# Neural-network predictions for known or invented materials

compound & space group & method & result \\
\hline
ZnPd2SiTe4 & I-42m & ML-r2SCAN+rVV10 & plasma frequency 2.9 eV \\
GdZnSn2 & P4/nmm & ML-r2SCAN & plasma frequency 4.4 eV \\
InPd$_2$As$_2$ & Fmmm & ML-r2SCAN & plasma frequency 4.5 eV \\
Y2MnSn & P4/mmm & ML-r2SCAN & plasma frequency 3.5 eV \\
Sr$_2$Mg$_3$Cu$_6$Ag$_4$ & Pc & ML-r2SCAN & plasma energy in r2SCAN 4.7 eV \\
La$_4$RuZn & F$\bar{4}$3m & ML-r2SCAN & plasma frequency 1.5 eV \\
Sr$_4$Ti$_2$Nb$_6$PPdPt & Cmmm & ML-r2SCAN+rVV10 & plasma frequency 2.7 eV \\
Zn$_2$Cr$_8$Ga$_3$Cu$_2$S$_{20}$ & P$\bar{6}$2m & ML-r2SCAN & plasma frequency 0.7 eV \\
Pa$_4$PuO$_{10}$ & R$\bar{3}$m & ML-r2SCAN & plasma frequency 0.9 eV \\
La$_2$Y$_3$Al$_4$Zn$_5$Cu & Aea2 & ML-r2SCAN & plasma frequency 2.6 eV \\
Mn$_3$CoAs$_4$ & P2/m & ML-r2SCAN & plasma frequency 4.7 eV \\
NbV2Ga3 & P4/mmm & ML-r2SCAN & plasma frequency 3.9 eV \\
LaCo$_2$Si$_4$ & Pnma & ML-r2SCAN & plasma frequency 2.7 eV \\
Sr$_8$PdZn$_2$ & C2/m & ML-r2SCAN & plasma frequency 2.1 eV \\
Mg4Rh2AuGe & P-6m2 & ML-r2SCAN & plasma frequency 5.2 eV \\
NbPdB & Cmcm & ML-r2SCAN & plasma frequency 4.6 eV \\